hexagonal ordered W0.875Mo0.125Se2 (P-6m2), selenium self-interstitial (Se_i), under the most favorable growth conditions for the defect | ML-r2SCAN+rVV10 with HSE06 band edges (remark: further charges may be stable) | formation energy with Fermi level in mid gap 3.65 eV
rhombohedral barium zirconium oxide (R3c), silver interstitial defect (Ag_i) | an ML model of the study of a defect (r2SCAN, against HSE06's band edges) (remark: further charges may be stable) | defect's formation energy in mid-gap, under the growth that favours it 4.59 eV
Zn4GeH4 (Cmcm), Sb on Ge's site, in the growth that favours it most | ML-r2SCAN with HSE06 band edges (remark: further charges may be stable) | formation energy with Fermi level in mid gap 0.76 eV
monoclinic TbSb3Te6 (P21/m), hydrogen interstitial defect (H_i) | an ML model of the study of a defect (r2SCAN+rVV10, against HSE06's band edges) (remark: further charges may be stable) | defect's formation energy in mid-gap, under the growth that favours it 1.50 eV
rhombohedral InGaO3 (R-3), bromine substituting for oxygen (Br_O), under the most favorable growth conditions for the defect | ML-r2SCAN with HSE06 band edges (remark: further charges may be stable) | formation energy with Fermi level in mid gap 1.42 eV
monoclinic InSiS3 (C2/m), strontium interstitial defect (Sr_i), under the most favorable growth conditions for the defect | ML-r2SCAN+rVV10 with HSE06 band edges (remark: further charges may be stable) | formation energy with Fermi level in mid gap 2.35 eV
Ag2CdSnSe2S2 (C2), interstitial Zn | an ML model of the study of a defect (r2SCAN+rVV10, against HSE06's band edges) (remark: further charges may be stable) | defect's formation energy in mid-gap, under the growth that favours it 1.80 eV
SrLa2In2O7 (P42/mnm), Ag on La's site, in the growth that favours it most | ML-r2SCAN with HSE06 band edges (remark: further charges may be stable) | formation energy with Fermi level in mid gap 1.06 eV
monoclinic ordered Sc2Se0.5S2.5 (Pm), selenium-on-sulfur antisite (Se_S), under the most favorable growth conditions for the defect | ML-r2SCAN with HSE06 band edges (remark: further charges may be stable) | formation energy with Fermi level in mid gap -0.08 eV
tetragonal InSb2 (I4122), magnesium interstitial defect (Mg_i) | an ML model of the study of a defect (r2SCAN+rVV10, against HSE06's band edges) (remark: further charges may be stable) | defect's formation energy in mid-gap, under the growth that favours it 0.34 eV
tetragonal yttrium aluminium garnet (P42), yttrium self-interstitial (Y_i), under the most favorable growth conditions for the defect | ML-r2SCAN with HSE06 band edges (remark: further charges may be stable) | formation energy with Fermi level in mid gap 2.90 eV
TeO2 (P212121), Cu on Te's site, in the growth that favours it most | ML-r2SCAN with HSE06 band edges (remark: further charges may be stable) | formation energy with Fermi level in mid gap 1.62 eV